Within ML-DFT-r2SCAN, Ti₂BiSb (No. 166) is found to have an Im ε_inter at ħω = 2 eV of 16.9.

Within ML-DFT-r2SCAN, La₅Pd₄Si₆ (No. 194) is found to have an Im ε_inter at ħω = 2 eV of 15.4.

Within ML-DFT-r2SCAN, MgGa₄ (No. 87) is found to have an Im ε_inter at ħω = 2 eV of 22.4.

Within ML-DFT-r2SCAN, V₅In₅Ni₆Pt₄ (No. 16) is found to have an Im ε_inter at ħω = 2 eV of 27.7.

Within ML-DFT-r2SCAN, Zr₈C₅ (No. 12) is found to have an Im ε_inter at ħω = 2 eV of 13.6.

NbFe₆P₄ (No. 187) was studied in ML-DFT-r2SCAN, where its Im ε_inter at ħω = 2 eV equals 22.7.

Within ML-DFT-r2SCAN, Zr₅In₂Bi₂ (No. 64) is found to have an Im ε_inter at ħω = 2 eV of 15.6.

Within ML-DFT-r2SCAN, LaAgPd (Pnma) is found to have an Im ε_inter at ħω = 2 eV of 12.9.

Within ML-DFT-r2SCAN, FeIrPtCu (No. 216) is found to have an Im ε_inter at ħω = 2 eV of 36.5.

Within ML-DFT-r2SCAN, Mg₂Pd₄Zn₃ (No. 12) is found to have an Im ε_inter at ħω = 2 eV of 8.5.

Within ML-DFT-r2SCAN, Y₂InGa₁₁Ru₄Pt₂ (No. 6) is found to have an Im ε_inter at ħω = 2 eV of 18.9.

Sc2AgAu2 (P4/mbm) was studied in ML-DFT-r2SCAN, where its Im ε_inter at ħω = 2 eV equals 12.2.

Within ML-DFT-r2SCAN, Nb₂InSc (No. 119) is found to have an Im ε_inter at ħω = 2 eV of 22.7.

Zr₂Pd₂Zn₃ (No. 160) was studied in ML-DFT-r2SCAN, where its Im ε_inter at ħω = 2 eV equals 18.8.

Within ML-DFT-r2SCAN, WCo3Rh (P21/m) is found to have an Im ε_inter at ħω = 2 eV of 38.6.

Within ML-r2SCAN+rVV10, TlAg₂InSe₄ (No. 82) is found to have an Im ε_inter at ħω = 2 eV of 5.10.